Machine-learning estimates, not calculations

| Formula | Space group | Case | Functional | Remark | Result |
|---|---|---|---|---|---|
| wurtzite AlN | P63mc | nearest-neighbour configuration of the In_Al substitutional defect and the N_Al substitutional defect | ML-estimated HSE06 | shallow levels aren't counted | energy of the -1/-2 transition above the valence band top 3.72 eV |
| rutile GeO2 | - | Al in place of one Ge atom next to Sc replacing a Ge atom | estimated HSE06 | shallow levels aren't counted | -1/-2 transition level relative to the CBM (downward) 2.58 eV |